# Predictions of a model fitted to DFT for materials that may not exist (not first-principles results)

compound	functional	electron barrier [eV]
MgF2(101)/Ta(110) interface	ML-r²SCAN+rVV10 with HSE06 band edges	2.82
baddeleyite-structured ZrO2(111)/CuZn(110) interface	ML-r²SCAN+rVV10 with HSE06 band edges	1.32
CaMoO4(112)/Sb(0001) interface	ML-r²SCAN+rVV10 with HSE06 band edges	0.79
CaF2(111)/Pt3Sn(111) interface	ML-r²SCAN+rVV10 with HSE06 band edges	4.41
CaF2(110)/Cu(001) interface	ML-r²SCAN+rVV10 with HSE06 band edges	4.24
β-silicon nitride-structured Si3N4(10−10)/TiN(001) interface	ML-r²SCAN+rVV10 with HSE06 band edges	3.22
Hf(0001) on CaZrO3(001) (orthorhombic perovskite structure)	ML-r²SCAN+rVV10 with HSE06 band edges	0.86
Pd(111) on GeO2(0001) (quartz structure)	ML-r²SCAN+rVV10 with HSE06 band edges	0.70
ZrSiO4(100)/Al(111) interface	ML-r²SCAN+rVV10 with HSE06 band edges	1.45
Au(111) on CaSnO3(001) (orthorhombic perovskite structure)	ML-r²SCAN+rVV10 with HSE06 band edges	1.32
CaTiO3(100)/Pt3Sn(111) interface	ML-r²SCAN+rVV10 with HSE06 band edges	0.54
La2O3(0001)/Ni(111) interface	ML-r²SCAN+rVV10 with HSE06 band edges	2.14